## Cu2Ga2InMg2 (R-3m, rhombohedral)
ML-r²SCAN results
shear modulus of elasticity: 40.3 GPa